ML-r2SCAN+rVV10 and r2SCAN gives RbIrSe2 (R-3m, no. 166) an electron polaron mass of 0.354 m_e.

ML-r2SCAN+rVV10 and r2SCAN gives Na8TiAs4 (Fd-3m, no. 227) an electron polaron mass of 3.37 m_e.

ML-r2SCAN gives strontium sulfite (P21/m, no. 11) an electron polaron mass of 4.7 m_e.

ML-r2SCAN predicts that praseodymium borate (R-3c, no. 167) has an electron polaron mass of 3.23 m_e.

ML-r2SCAN gives bismuth tantalate (P-1, no. 2) an electron polaron mass of 2.27 m_e.

ML-r2SCAN predicts that orthorhombic perovskite sodium magnesium fluoride has an electron polaron mass of 1.65 m_e.

ML-r2SCAN gives Ba2CaSO6 (Fm-3m, no. 225) an electron polaron mass of 0.98 m_e.

ML-r2SCAN gives ordered Mg0.2Zn0.8S (P3m1, no. 156) an electron polaron mass of 0.247 m_e.

ML-r2SCAN+rVV10 and r2SCAN predicts that Rb(PH3)(PH2)F2 (P21/c, no. 14) has an electron polaron mass of 2.56 m_e.

ML-r2SCAN+rVV10 and r2SCAN gives BaGaAlTe4 (P4/nbm) an electron polaron mass of 0.281 m_e.

ML-r2SCAN+rVV10 and r2SCAN predicts that AgInSnTe4 (P3221) has an electron polaron mass of 0.290 m_e.

ML-r2SCAN predicts that SrMgO2 (P-31m) has an electron polaron mass of 0.65 m_e.